Estimates, from a fitted model

Columns: ML-estimated elastic modulus [GPa]; ML-estimated bulk modulus [GPa]; ML-estimated formation enthalpy [eV/atom]; ML-estimated highest optical phonon frequency [THz]; ML-estimated average atomic volume [Å³]
HfRuSb | 152 160 -0.67 6.7 19.66
Cu2Ga0.18Ge0.82Se3 | 58 51 -0.33 8.7 21.7
N2Nb2P3Ti3 | 298 210 -1.34 17 13.09
Bi2Zn3 | 40.1 46 -0.02 5.4 25.7
BeNi2Sb2V | 150 120 -0.33 12 15.70
YNiB4 | 337 190 -0.62 27 9.85
cubic Co2Sb2TiZn (space group F-43m) | 147 120 -0.38 8.6 17.33
FeCo2.94Pt0.06Ga2 | 190 180 -0.29 8.3 11.95
Al0.56Ga0.24Co6.32W0.88 | 255 210 -0.08 9.3 11.57
Si0.0588Ge0.0012B4.28C0.66 | 338 210 -0.08 47 7.87
Bi6Se10Sr | 51 45 -0.52 5.1 28.6
Zr4FeAl7 | 187 120 -0.55 12 17.46
Sb4H4AuC | 31.0 25 0.16 57 18.81
Ag9Al4 | 106 100 -0.09 7.5 16.43
TaC0.8915N0.0775 | 498 340 -0.75 21 11.03
CsCl-type BeFe | 252 160 -0.16 16 9.39
C4CoSiTi6 | 322 190 -0.88 20 11.63
GaRu2W | 304 280 -0.27 6.9 14.10
hexagonal Ag0.0445Al0.8455B2 (space group P6/mmm) | 269 170 -0.11 30 8.71
Ir2S | 208 220 -0.11 13 15.54
Ta0.45Fe0.55 | 277 240 -0.16 11 13.93
Ta0.6Zr0.4B2 | 544 280 -0.84 25 9.26
Sc0.63Yb1.37Si2O7 | 197 160 -3.51 32 12.22
Be11N10Si2 | 414 210 -1.31 31 7.53